Machine-learning estimates, not calculations

{"formula": "polar orthorhombic HfO₂", "sg": "Pca2₁, no. 29", "case": "Sc_Hf-Ag_Hf associate", "xc": "estimated HSE06 hybrid DFT", "pairing energy (positive = bound) for (Ag_Hf–Sc_Hf) (q = -2) from Ag_Hf (q = -1) + Sc_Hf (q = -1) [eV]": 0.18}
{"formula": "m-ZrO₂", "case": "N_O-Ba_Zr associate", "xc": "ML-HSE06 hybrid DFT", "pairing energy (positive = bound) for (Ba_Zr–N_O) (q = +5) from Ba_Zr (q = 0) + N_O (q = +5) [eV]": 1.69}
{"formula": "low quartz (SiO₂)", "case": "Kᵢ-P_Si associate", "xc": "surrogate HSE06 hybrid DFT", "pairing energy (positive = bound) for E_F at the CBM [eV]": 0.51}
{"formula": "bixbyite In2O3", "sg": "Ia-3", "case": "Be on In's site next to Ta on In's site", "xc": "surrogate HSE06 hybrid DFT", "pairing energy (positive = bound) for E_F at the CBM [eV]": 1.01}
{"formula": "HfZrO4", "sg": "Pc", "case": "Ti on Zr's site next to W on Hf's site, an ordered alloy", "xc": "estimated HSE06 hybrid DFT", "pairing energy (positive = bound) for (Ti_Zr–W_Hf) (q = -2) from Ti_Zr (q = -1) + W_Hf (q = -1) [eV]": 0.03}
{"formula": "wurtzite ZnO", "sg": "P63mc", "case": "interstitial Mn next to interstitial Zn", "xc": "estimated HSE06 hybrid DFT", "pairing energy (positive = bound) for (Mnᵢ–Znᵢ) (q = +3) from Mnᵢ (q = +1) + Znᵢ (q = +2) [eV]": -0.56}
{"formula": "cubic Y₂O₃", "sg": "Ia3̄, no. 206", "case": "Oᵢ-Be_Y associate", "xc": "ML-HSE06 hybrid DFT", "pairing energy (positive = bound) for (Be_Y–Oᵢ) (q = 0) from Be_Y (q = 0) + Oᵢ (q = 0) [eV]": 0.99}
{"formula": "cubic BAs", "case": "Cuᵢ-As_B associate", "xc": "estimated HSE06 hybrid DFT", "pairing energy (positive = bound) for E_F at the VBM [eV]": -0.88}
{"formula": "tungstenite (WS₂)", "sg": "P6₃/mmc, no. 194", "case": "O_S-Li_W associate", "xc": "ML-predicted HSE06 hybrid DFT", "pairing energy (positive = bound) for (Li_W–O_S) (q = 0) from Li_W (q = 0) + O_S (q = 0) [eV]": 0.79}
{"formula": "h-BN", "sg": "P6₃/mmc, no. 194", "case": "Si_B-Ge_B associate", "xc": "ML-HSE06 hybrid DFT", "pairing energy (positive = bound) for (Ge_B–Si_B) (q = +1) from Ge_B (q = 0) + Si_B (q = +1) [eV]": 0.26}
{"formula": "4H-SiC", "sg": "P63mc", "case": "F on Si's site next to interstitial Si", "xc": "ML-HSE06 hybrid DFT", "pairing energy (positive = bound) for neutral defects [eV]": 5.76}
{"formula": "diamond cubic Si", "sg": "Fd-3m", "case": "interstitial vanadium (V, which isn't a vacancy) next to interstitial vanadium (V, which isn't a vacancy)", "xc": "ML-estimated HSE06 hybrid DFT", "pairing energy (positive = bound) for (vanadiumᵢ–vanadiumᵢ) (q = +2) from vanadiumᵢ (q = +1) + vanadiumᵢ (q = +1) [eV]": 0.7}
{"formula": "zinc-blende CdTe", "case": "Zn_Cd-Mn_Cd associate", "xc": "surrogate HSE06 hybrid DFT", "pairing energy (positive = bound) for (Mn_Cd–Zn_Cd) (q = -1) from Mn_Cd (q = -1) + Zn_Cd (q = 0) [eV]": 0.01}
{"formula": "cubic GaP", "case": "Sn_Ga-Ge_Ga associate", "xc": "estimated HSE06 hybrid DFT", "pairing energy (positive = bound) for E_F at the VBM [eV]": -0.32}
{"formula": "cuprite Cu₂O", "case": "Beᵢ-I_O associate", "xc": "ML-HSE06 hybrid DFT", "pairing energy (positive = bound) for (I_O–Beᵢ) (q = 0) from I_O (q = -1) + Beᵢ (q = +1) [eV]": 0.81}
{"formula": "rutile SnO₂", "case": "Snᵢ-Sb_Sn associate", "xc": "ML-estimated HSE06 hybrid DFT", "pairing energy (positive = bound) for (Sb_Sn–Snᵢ) (q = +2) from Sb_Sn (q = +1) + Snᵢ (q = +2) + e⁻ [eV]": -0.35}